These calculated values have been blurred a little, so none is exact.

Property: work of separation; system: a film of Ca₄P₂O(001) (I4/mmm) on Ca₂Sn(100) (Pnma); approximate r2SCAN+rVV10 value: 1.27 J/m².
Going by approximate r2SCAN+rVV10 with HSE06 band edges, the electron barrier for MgO(100) (Fm3̄m) covered by MnPt(001) (P4/mmm) (remark: this method failed a lab check: a barrier's change between two metals on one substrate) should be 1.08 eV.
Within approximate r2SCAN with HSE06 band edges, the electron barrier for InP₃ deposited on SiGe(110) (remark: this method failed its lab check) comes to 0.4 eV.
Density functional theory with approximate r2SCAN meta-GGA puts the segregation energy at the deepest site for Co in Ta at 750 K at about -1.28 eV.
The entry for the β-AlGaO₃/β-Al₁.₂₅In₀.₂₅Ga₀.₅O₃ interface, pseudomorphic on β-Al₁.₂₅In₀.₂₅Ga₀.₅O₃(010) (remark: this method failed a lab check: barrier for holes) records the approximate dielectric-dependent hybrid with spin–orbit coupling hole barrier from the first layer into the second as about 0.3 eV.
If approximate r2SCAN meta-GGA is used for Se substituting for As at the Al₀.₂₅Ga₀.₇₅As/GaAs(001) heterointerface (1.56×10¹⁴ atoms/cm²), the resulting segregation energy (from the interior of GaAs) is 0.0 eV.
Applied to a film of TaN(112̄0) (P6̄m2) on CaNb₂O₄(010) (Pbcm) (remark: this method failed a lab check: work of separation), approximate r2SCAN+rVV10 gives the work of separation as about 1.28 J/m².
Next is P4/nmm Ba2OTe(001) on Pnma SrCO3(101), where approximate r2SCAN+rVV10 with HSE06 band edges puts the conduction offset (film less substrate) at about -1.2 eV.
The predicted segregation energy (from the interior of Si) for the Si₀.₇₅Ge₀.₂₅/Si(110) heterostructure with an interfacial Ge or Si atom replaced by Bi (0.6×10¹⁴ atoms/cm²) (remark: the alloy is an ordered stand-in), using approximate r2SCAN meta-GGA, is about -0.11 eV.
Applied to Ge in place of Al or Ga at the interface of Al0.25Ga0.75N on GaN(0001) (2.85×10¹⁴ per cm²), approximate HSE06 hybrid DFT gives the segregation energy (from the interior of Al0.25Ga0.75N) as -0.1 eV.
Within the approximate r2SCAN meta-GGA approximation, the solute-vacancy binding energy (positive if they attract) for Ta migration by the vacancy mechanism in Mo (Im-3m, bcc, on Mo's site, paired with a vacancy of Mo) takes the value 0.06 eV.
This section concerns Cl as an interstitial at the interface of Ge on Si(110) (0.8×10¹⁴ per cm²) (remark: another sort of site lies lower), whose segregation energy (from the interior of Si) in approximate r2SCAN meta-GGA is about -0.23 eV.
Modelling the InSb/InGaSb (In content 87.5%) interface, pseudomorphic on In₀.₈₇₅Ga₀.₁₂₅Sb(001) with approximate HSE06 with spin–orbit coupling, one finds that the hole barrier from the first layer into the second is -0.1 eV.
Result for Brᵢ migration in hexagonal Si₃N₄ (P6₃/m, hexagonal, β-phase, 1- charge state), approximate HSE06 hybrid DFT level, migration barrier (along [0 0 1]): 0.11 eV.
Based on approximate r2SCAN meta-GGA, the migration barrier (within the (0 0 1) plane) for Oᵢ migration in hexagonal SiC (P6₃mc, hexagonal, 4H, 2- charge state) is estimated at about 3.0 eV.
